{"formula": "63.7HfO2·25Y2O3·11.2TiO2 glass", "xc": "ML-DFT (r2SCAN)", "remark": "a learned potential made the glass", "static relative permittivity εr": 20.0}